These calculated values have been blurred a little, so none is exact

| crystal | space group | case | functional | result |
|---|---|---|---|---|
| α-alumina | R-3c, no. 167 | Ca atom occupying an Al lattice site paired with interstitial Cu (Ca_Al–Cu_i) | approximate DFT-HSE06 | binding energy of the complex (Ca_Al^{-} + Cu_i^{+} ⇌ (Ca_Al-Cu_i)^{0}, positive if bound) 1.05 eV |
| 4H-silicon carbide | - | Al atom occupying a Si lattice site paired with a Mg atom occupying a Si lattice site (Al_Si–Mg_Si) | approximate DFT-HSE06 | acceptor level (0/-) above Ev 0.94 eV |
| wurtzite GaN | P63mc | Cd on Ga's site next to Cd on Ga's site | approximate DFT-HSE06 | binding energy of the complex (Cd_Ga^{0} + Cd_Ga^{+} ⇌ (Cd_Ga-Cd_Ga)^{+}, positive if bound) 0.33 eV |
| monoclinic zirconia | P2_1/c, no. 14 | Ge atom occupying a Zr lattice site paired with a Ta atom occupying a Zr lattice site (Ge_Zr–Ta_Zr) | approximate DFT-HSE06 | binding energy of the complex (neutral defects, positive if bound) 0.62 eV |